{"compound": "AuLa3N", "space_group": "Imm2", "method": "ML-r2SCAN+rVV10", "shear modulus G [GPa]": 23.3}
{"compound": "BaTiLa2Ni", "space_group": "P4/mmm", "method": "ML-r2SCAN meta-GGA", "shear modulus G [GPa]": 17.1}
{"compound": "VGa4BO10", "space_group": "Pmma", "method": "ML-r2SCAN meta-GGA", "shear modulus G [GPa]": 80}
{"compound": "PtGa2Mg15S19", "space_group": "I41/a", "method": "ML-r2SCAN+rVV10", "shear modulus G [GPa]": 48.2}